Machine-learning estimates, not calculations

β-Ga2O3, Ca on Ga's site next to Mg on Ga's site | ML-HSE06 | binding energy (positive if they attract) (Ca_Ga(-1) + Mg_Ga(-1) → Ca_Ga–Mg_Ga(-2)) -0.47 eV
rutile GeO2, V_Ge vacancy paired with a missing Ge atom | surrogate HSE06 | equilibrium binding energy at the valence band's top 1.62 eV
zinc-blende GaAs, Se occupying one As site with one Hf atom in place of a host Ga atom as its nearest neighbour | surrogate HSE06 | binding energy (positive if they attract) (between neutral defects) 0.14 eV
α-quartz SiO2, complex of yttrium at a silicon site and substitutional zirconium on the silicon sublattice | ML-predicted HSE06 | binding energy for E_F pinned at the conduction band's bottom -0.36 eV
wurtzite GaN (P63mc), carbon substituting for gallium next to a chromium interstitial | estimated HSE06 | Fermi-level-dependent binding energy at mid-gap 1.21 eV
bulk 2H-WS2, complex of an I atom occupying a S site and substitutional In on the W sublattice | ML-predicted HSE06 | binding energy for E_F pinned at the valence band's top 0.61 eV
silicon, B on Si's site next to S on Si's site | ML-HSE06 | E_B (neutral) 1.4 eV
beta-Si3N4 (P63/m), single Te atom replacing N directly beside one P atom in place of a host Si atom | ML-HSE06 | binding energy (positive if they attract) (P_Si(-1) + Te_N(-1) → P_Si–Te_N(-2)) 2.99 eV
3C-SiC (F-43m), Co at an interstitial site immediately neighbouring F at a site normally held by Si | ML-predicted HSE06 | defect-pair binding energy for F_Si(+1) + Co_i(+1) → F_Si–Co_i(+2) 0.99 eV
Hf0.5Zr0.5O2 in hafnia's polar orthorhombic form, with Hf and Zr in alternate (001) planes, substitutional Cu on the Hf site in the first coordination shell of W occupying one Hf site | estimated HSE06 | Fermi-level-dependent binding energy at the conduction band's bottom -1.1 eV
In0.5Ga0.5As, with In and Ga in alternate (001) planes (the real alloy is mostly random), first-neighbour pair formed by a single Cu interstitial and the Cl_As substitutional defect | ML-estimated HSE06 | neutral complex dissociation energy 0.28 eV
α-Al2O3, Ga_Al-La_Al pair | ML-predicted HSE06 | Fermi-level-dependent binding energy at the valence band's top 0.02 eV
diamond-cubic Ge (Fd-3m), interstitial O beside Ag on the Ge site | ML-estimated HSE06 | binding energy (positive if they attract) (Fermi level at the conduction band's bottom) 0.18 eV
monoclinic HfO2, complex of a La_Hf substitution and a Na_i interstitial | ML-estimated HSE06 | binding energy (Fermi level at the conduction band's bottom) 0.12 eV
wurtzite BeO, Li on Be's site next to N on O's site | ML-predicted HSE06 | binding energy for Li_Be(-1) + N_O(+1) → Li_Be–N_O(0) 1.31 eV
cubic In2O3, nearest-neighbor pair of Be at an In site and Al at an In site | ML-predicted HSE06 | pair binding energy (Al_In(0) + Be_In(0) → Al_In–Be_In(0)) 0.15 eV
tetragonal SrTiO3 (I4/mcm), As_O substitution paired with Ca substituting for Sr | estimated HSE06 | energy gain upon As_O(+1) + Ca_Sr(0) → As_O–Ca_Sr(+1) 0.13 eV
monoclinic ZrO2, C_O substitutional defect immediately neighbouring an extra Na atom between lattice sites | surrogate HSE06 | binding energy (positive if they attract) (C_O(+4) + Na_i(+1) → C_O–Na_i(+5)) -0.27 eV
diamond, Ge_C-Ni_i complex | surrogate HSE06 | binding energy for all-neutral constituents 0.24 eV
3C-GaP, Ba_Ga substitutional defect adjacent to Ni at an interstitial site | ML-HSE06 | E_B (neutral) 0.79 eV
wurtzite AlN, Mg substituting for Al beside La replacing an Al atom | ML-estimated HSE06 | defect-pair binding energy for La_Al(0) + Mg_Al(0) → La_Al–Mg_Al(0) 0.54 eV
zinc-blende InP, nearest-neighbor pair of a Na atom at an interstitial site and Se substituting for P | surrogate HSE06 | binding energy, neutral complex from neutral partners -0.39 eV
zinc-blende SiGe (F-43m), B on Si's site next to P on Si's site, an ordered alloy | surrogate HSE06 | binding energy of the neutral pair 1.38 eV
cubic BAs (F-43m), single Cl atom replacing As in the first coordination shell of substitutional Fe on the B site | ML-HSE06 | charge-conserving binding energy for Cl_As(+2) + Fe_B(-1) → Cl_As–Fe_B(+1) 1.97 eV
orthorhombic Si2N2O, Ag_Si-F_N complex | ML-HSE06 | binding energy (positive if they attract) (between neutral defects) 6.08 eV
rock-salt MgO, one Zn atom in place of a host Mg atom in the first coordination shell of one Li atom in place of a host Mg atom | ML-estimated HSE06 | binding energy for Li_Mg(-1) + Zn_Mg(0) → Li_Mg–Zn_Mg(-1) 0.07 eV
rutile SnO2 (P42/mnm), 1NN complex of Si substituting for O with an interstitial N atom | ML-estimated HSE06 | binding energy associated with Si_O(+2) + N_i(+1) → Si_O–N_i(+3) 2.44 eV
InGaZnO4 (P2/m), Sn_In-Y_Ga complex, an ordered alloy | ML-HSE06 | binding energy at E_F = the valence band's top -0.03 eV